# Surrogate-model predictions for possibly hypothetical materials

ML-DFT-r2SCAN predicts that Cd4HgS5 (R3m) has a total IR intensity of 3015 km/mol.
ML-DFT-r2SCAN predicts that CsNb₃Si₅Ge₄O₂₄ (P1) has a total IR intensity of 29819 km/mol.